Rough figures, taken from calculations and perturbed at random

monoclinic HfO2, C_O substitution paired with a H atom at an interstitial site | approximate HSE06 (remark: C_O–H_i(+5) may not be converged) | ε(+5/+3) referenced to the valence band edge 1.73 eV